Estimates, from a fitted model

Each compound, then its ML-estimated volume per atom [Å³]
Na5LiCe2S6O24: 12.8
HoTa₃Se₉: 23
Cs2SBr6: 34
LiDyP₂H₂CO₇: 11.2
ZnF₆Gd₂P₂O₄: 13.6
Cs₄HgWC₈Br₃N₈: 25
MnMg₄Si₃: 17.8
LaEu₂Ge₂: 29